# Output of a DFT surrogate for materials that may not exist

ML-r2SCAN with spin–orbit coupling run on CsRbK2OCl2 in #107 finished: SOC-induced spin-splitting parameter α (conduction band) = 0.091 eV Å
ML-r2SCAN with spin–orbit coupling run on Ba5SrBe4Si20 in #62 finished: SOC-induced spin-splitting parameter α (conduction band) = 0.000 eV Å
ML-r2SCAN with spin–orbit coupling run on K2PBr5 in I4mm finished: SOC-induced spin-splitting parameter α (conduction band) = 0.092 eV Å
ML-r2SCAN with spin–orbit coupling run on C12O6I4 in #15 finished: SOC-induced spin-splitting parameter α (conduction band) = 0.000 eV Å
ML-r2SCAN with spin–orbit coupling run on Na2LiAlI6 in #166 finished: SOC-induced spin-splitting parameter α (conduction band) = 0.000 eV Å
ML-r2SCAN with spin–orbit coupling run on In2Sb2Te2S11 in #12 finished: SOC-induced spin-splitting parameter α (conduction band) = 0.000 eV Å
ML-r2SCAN with spin–orbit coupling run on Sc2InN3 in C2/m finished: SOC-induced spin-splitting parameter α (conduction band) = 0.000 eV Å
ML-r2SCAN with spin–orbit coupling run on double perovskite Sr2NdSbO6 finished: SOC-induced spin-splitting parameter α (conduction band) = 0.000 eV Å
ML-r2SCAN with spin–orbit coupling run on CsK2TaO4 in #121 finished: SOC-induced spin-splitting parameter α (conduction band) = 0.065 eV Å
ML-r2SCAN with spin–orbit coupling run on CsTcGeF11 in #157 finished: SOC-induced spin-splitting parameter α (conduction band) = 0.056 eV Å
ML-r2SCAN with spin–orbit coupling run on lanthanum ytterbium oxide (LaYbO3) in #148 finished: SOC-induced spin-splitting parameter α (conduction band) = 0.000 eV Å
ML-r2SCAN with spin–orbit coupling run on ZnThMo3O12 in P21/m finished: SOC-induced spin-splitting parameter α (conduction band) = 0.000 eV Å